Machine-learning estimates for materials that may not exist:

Compound, Space group, Theory, Least unscreened plasma energy over polarisations [eV]
triclinic Ir₂Ga₄Sc₅Y₅, P1, ML-r2SCAN, 1.29